formula & space group & functional & interband ε2 at 3 eV \\
\hline
FeVMo6 & No. 123 & ML-r2SCAN & 25 \\
Sc3Ni2Ga3 & No. 139 & ML-r2SCAN & 13 \\
MnCr2Ni4Ge4 & No. 71 & ML-r2SCAN & 14 \\
MgRhIrC & No. 216 & ML-r2SCAN & 14 \\
Bi2Ni2Rh & No. 127 & ML-r2SCAN & 16 \\
Sr2Ni4CuSb3 & C2/m & ML-r2SCAN & 6.8 \\
Nb3Zn3P & No. 227 & ML-r2SCAN & 17 \\
ScMgIn & No. 189 & ML-r2SCAN & 12 \\
MnTi5P6 & No. 12 & ML-r2SCAN & 13 \\
Sc8AlGa3Ir3Pt6Rh3 & No. 156 & ML-r2SCAN & 13 \\
SrNiCuAs2 & No. 129 & ML-r2SCAN & 9 \\
Mg8YGa5 & I-4 & ML-r2SCAN & 10 \\
La2PdZn4Ga3 & No. 115 & ML-r2SCAN & 11 \\
Ru2PdPt8 & C2/m & ML-r2SCAN & 14 \\
Ta2Ti3Zn20Cr5 & No. 58 & ML-r2SCAN & 17 \\
CaAg2Sn & No. 166 & ML-r2SCAN & 9 \\
Ac6Y2Nb9Zn4Tc27 & No. 8 & ML-r2SCAN & 22 \\
Hf3Ni4N4C3 & No. 139 & ML-r2SCAN & 8 \\
BaPt2Ga2 & No. 139 & ML-r2SCAN & 8 \\
Mg4Hf3Sn & No. 166 & ML-r2SCAN & 14 \\
Ac5CuGa3 & P63/mcm & ML-r2SCAN & 9 \\
Al3Pd2In4 & No. 12 & ML-r2SCAN & 12 \\
TiMnGaCoGe & No. 160 & ML-r2SCAN & 19 \\
TaV7Si4Se20 & P-42m & ML-r2SCAN+rVV10 & 8 \\